ML estimates for real and hypothetical materials.

ML-r2SCAN gives a neutral silicon vacancy defect in tetragonal MgGaAlSiN₄ [I4̄] (silicon-rich environment) a defect formation energy of 10.53 eV.
ML-r2SCAN predicts that tetragonal KNdO₂ [I4₁/amd] has a static permittivity of 17.1.
ML-r2SCAN gives triclinic Ra₄Mn₃TiO₁₂ [P1] a shear modulus of 53 GPa.
ML-r2SCAN gives tetragonal Nb₃O₇ [P4/nmm] a bulk modulus of 183 GPa.
ML-r2SCAN+rVV10 gives CsBaIrBr6 [P1] a hole mass of 6.9 m_e.
ML-HSE06 predicts that CoScS3 [R3c] has an electronic permittivity of 11.5.
ML-r2SCAN gives orthorhombic Bi₂MoO₆ [Pca2₁] a static permittivity of 37.6.
ML-r2SCAN gives cubic titanium(IV) nitride (Ti₃N₄) [I4̄3d] (evaluated at temperature T = 300 K) an isotopically pure lattice thermal conductivity of 7.7 W/(m K).
ML-r2SCAN gives monoclinic CsSc₅Te₈ [C2/m] (temperature: 300) a mean lattice thermal conductivity with one isotope of each element at 300 K by the Boltzmann equation in r2SCAN of 1.05 W/(m K).
ML-r2SCAN gives amorphous Ta71Ni29 oxide (remark: a learned potential made the glass) a static dielectric constant of 17.7.
ML-r2SCAN with HSE06's shift gives amorphous Hf80Y13Si7 oxide (remark: a learned potential made the glass; this method failed a lab check) a predicted Tauc gap of 5.56 eV.
ML-r2SCAN gives Au3Ge [Fm-3m] a plasma frequency of 6.38 eV.